ML-r²SCAN gives CaScO(BO3) (No. 62) a static dielectric constant ε_0 of 12.2.
ML-r²SCAN gives Al5V3Fe3Au (No. 1) a plasma frequency ω_p of 1.75 eV.
ML-r²SCAN predicts that the (21-30) face of Fe2LaW3 (No. 194) has a vacuum work function of 3.28 eV.
ML-RPBE predicts that the (131) face of RbPtPaSe3 (No. 63) has a RPBE ΔE_ads(*H) of 0.03 eV.
ML-r²SCAN predicts that the (131) face of Mn2Ti3Al4 (No. 12) has a vacuum work function of 4.39 eV.
ML-r²SCAN gives Lu2AuZn (No. 225) an E_f of -0.66 eV per atom.
ML-HSE gives Sr3Gd4O9 (R3) (remark: without LO-TO splitting) an ω_max(Γ) of 627 cm⁻¹.
ML-r2SCAN+rVV10 predicts that TlBaLi2Te4 (I4mm) has an E_f of -0.99 eV per atom.
ML-r²SCAN predicts that amorphous SiO2/HfO2 with an oxide layer of 50% In and 50% W (remark: a learned potential made the glass; this method failed a lab check; the HfO2 is largely crystalline) has a ΔV_T of -0.205 V.
ML-r2SCAN+U+rVV10 predicts that Cs2TlVCl6 (No. 225) has a hole effective mass m_h* of 3.19 m₀.
ML-r2SCAN+U predicts that GdTiCoO5 (No. 2) has an estimated bandgap of 1.99 eV.
ML-r2SCAN+D4 predicts that a neutral Se vacancy in Zn3Ir8Se12S3 (P-1) (Se-rich) has a ΔE_f of 3.18 eV.
ML-r2SCAN+rVV10 with HSE06 band edges predicts that an In_{Cd} center in ordered Cd0.2Zn0.8Te0.8S0.2 (No. 44) (at the allowed chemical potentials that minimize its formation energy) (remark: further charges may be stable) has a defect formation enthalpy with the Fermi energy at midgap of 0.38 eV.
ML-r2SCAN+U predicts that CoSb2O3Cl2 (No. 2) has a hole effective mass m_h* of 3.9 m₀.
ML-r2SCAN+rVV10 with HSE06 band edges predicts that a rhombohedral strontium cyanamide (01-12)/cubic ScPtSb (110) junction has a valence band lineup (SrCN2 measured from ScPtSb) of -3.05 eV.
ML-HSE gives a Tl_{Cr} center in Tl2Cr2Ge3Se5S6 (No. 2) (remark: further charges may be stable) a trap level E_t − E_v (+/0) of 0.50 eV.